A fitted model's guesses for possibly hypothetical materials.

We ran ML-r2SCAN+rVV10 on Hg3SiSe2F6 [P-3m1] and found that its hole mass (in the ab plane) is 2.8 m_e.